ML-r2SCAN predicts that cubic ordered Ga0.875Al0.125Sb [F-43m] (at 300 K) has an isotopically pure lattice thermal conductivity of 36 W/(m K).

ML-r2SCAN gives a-HfSiO4 with a Ni3Tc metal gate, with 4.5 O/nm² at the interface (remark: a learned potential made the glass) a unrelaxed work of separation of 1.5 J/m².

ML-r2SCAN+rVV10 gives Mo3B2 (100) [P4/mbm] on top of boron nitride (110) [F-43m] (remark: this method failed a lab check) a work of separation of 2.3 J/m².

ML-HSE06 gives Y4InGa3 [P63/mmc] an estimated band gap of 0.0 eV.

ML-HSE06 + spin-orbit coupling predicts that the InxGa1−xAs (x = 0.25)–In0.5Ga0.5As0.125P0.875 heterointerface grown on GaAs(110) (remark: this method failed a lab check) has a hole barrier from the first layer into the second of 0.5 eV.

ML-BEEF-vdW, on RPBE's structures predicts that the (101) face of tetragonal BaMg12 [I4/mmm] has an adsorption energy of Cl by BEEF-vdW of -2.3 eV.

ML-r2SCAN+rVV10 gives glassy 94.7TiO2·5.3Ta2O5 (remark: a learned potential made the glass) a formation energy of -3.3 eV/atom.

ML-r2SCAN+rVV10 gives rhombohedral Mg2Sn3Se5S3 [R3] a bulk modulus of 43 GPa.